Cr2FeBiTe3O3 in P-1, (01-1) surface; an ML model of the study of adsorption in HSE06+D4 (starting from r2SCAN's structures); adsorption energy of CO by HSE06+D4 -0.72 eV
rhombohedral Th₃HfC₄(011̄8) in R3̄m, rhombohedral; ML-RPBE; adsorption energy of N by RPBE -1.30 eV
orthorhombic ZrOsAl(013) in Amm2, orthorhombic; ML-RPBE; adsorption energy of OH by RPBE -1.54 eV
CaSiAs2 in I-42d, (116) surface; ML-r2SCAN; adsorption energy of H by r2SCAN -0.19 eV
cubic Lu₇SbSe₇(331) in F4̄3m, cubic; an ML model of the study of adsorption in HSE06+D4 (starting from r2SCAN's structures); adsorption energy of H2O by HSE06+D4 -1.19 eV
Ac3Rh2 in R-3, (10-11) surface; an ML model of the study of adsorption in HSE06 (starting from r2SCAN's structures); adsorption energy of S by HSE06 -3.02 eV
Al3Zn4CuSe9 in P63, (11-20) surface; ML-RPBE; adsorption energy of H by RPBE 0.80 eV
orthorhombic AgSr₂Te₃(010) in Immm, orthorhombic; ML-RPBE; adsorption energy of H by RPBE 0.21 eV